Approximate values from a learned model for known or invented materials:

- orthorhombic PbZrO3(011) covered by cubic TiRu(110): ML-r2SCAN+rVV10 with HSE06 band edges (remark: this method failed a lab check) electron Schottky barrier 0.98 eV
- Zn5O4S in I-4, (101) surface, from the bulk band edges: ML-DFT-r2SCAN ionization energy 6.32 eV
- HfRh9Ga2 in R3: ML-DFT-r2SCAN heat of formation -0.45 eV atom⁻¹
- amorphous Co38Ni28Ta15Y19: ML-DFT-r2SCAN (remark: a learned potential made the glass) density ρ 9.05 g/cm3
- tetragonal Li6MgS4 in P42/nmc, #137: ML-DFT-r2SCAN heat of formation -1.52 eV atom⁻¹
- triclinic Rb2Ge12O25 in P1, #1: ML-GW (G0W0@r2SCAN) predicted bandgap 6.03 eV
- hexagonal Mg2CdTeSe2 in P63mc, #186, (21-30) facet, from the bulk band edges: ML-DFT-HSE06 ionization energy 6.12 eV
- amorphous Al37La33Si23Ta7 oxide: an ML model of a learned potential density ρ 4.51 g/cm3
- tetragonal MnFe4SiB2 in I4/mcm, #140, (001) facet: an ML model of the study of adsorption in HSE06+D4 (starting from r2SCAN's structures) F adsorption energy (HSE06+D4) -0.88 eV
- orthorhombic Mg3Fe2Pb5O15 in P21212, #18: ML-r2SCAN, quasi-harmonic to first order r²SCAN orientation-averaged coefficient of linear thermal expansion at 300 K 8.6 ppm/°C
- rhombohedral Cs2Sr3Li2GeSe10 in R3, #146, calculated at 300 K: ML-r2SCAN+rVV10 κ_lat without phonon-isotope scattering 0.43 W/mK
- tetragonal Y2Nb2CuAg3O12 in P-4m2, #115: ML-DFT-r2SCAN heat of formation -2.09 eV atom⁻¹
- Zr in P63/mmc, dilute Ag solute: ML-DFT-r2SCAN ΔH_sol (elemental solute reference) 0.29 eV
- rhombohedral Be7Ag8HgF24 in R-3c, #167: ML-DFT-r2SCAN electron effective mass 0.69 m_e
- rhombohedral K4CaCr3F12 in R-3, #148: ML-DFT-HSE06 predicted bandgap 3.71 eV
- trigonal ZnIn2S4 in P-3m1, #164, (0001) facet, from the bulk band edges: ML-DFT-HSE06 ionization energy 5.31 eV